| Crystal | Symmetry | Method | Absorption of a small sphere in water (400 to 700 nm) [μm²/μm³] |
|---|---|---|---|
| Cu1 Ga4 Rh1 Sb2 Sr2 Zn1 | Pm, No. 6 | ML-r²SCAN+rVV10 | 15 |
| Cr5 S4 Te8 V10 | Pm, No. 6 | ML-r2SCAN meta-GGA | 11 |
| Ag1 Ca2 Se2 | C2/c, No. 15 | ML-r2SCAN meta-GGA | 6.6 |
| Pd3 Pt2 Sr2 | C2/m, No. 12 | ML-r2SCAN meta-GGA | 19 |